Estimates from a network trained on simulations for materials that may not exist.

ML-r2SCAN+rVV10 run on MnAgCsTe2 (I-4m2) finished: predicted bandgap = 1.76 eV